These calculated values have been blurred a little, so none is exact

crystal & case & functional & remark & energy released by the reaction v_Hf(-1) + v_O(+2) → v_Hf–v_O(+1) [eV] \\
\hline
ferroelectric orthorhombic HfO2 & V_Hf vacancy next to an oxygen vacancy & approximate HSE06 & the host may rearrange around v_Hf–v_O(+1); the host may rearrange around v_Hf(-1); v_Hf can rearrange into a lower defect & 1.58 \\